Estimates, from a fitted model

ML-estimated maximum zone-centre phonon frequency [cm-1]:
Hg(GaO2)2: 740
CdN4Cl2O4: 1700
NaAl(GeO3)2: 950
Sr2ZnBi6O12: 680
Zr5.95Cr0.85Te2.14S0.06: 250
Ba0.1Eu0.9O: 280
Cu4Nb2S9: 460
Fm-3m ZnZrI6: 210
KFeAs: 290
CrTe0.15PSeS2.85: 590
K3.92Ba0.08CdAs2: 260
KAlH2CO5: 3000
GaAs0.79P0.21: 350
Ba5V2ZnPbO13: 850
NdVNi2O6: 830
HoTlH4Br4N2: 2200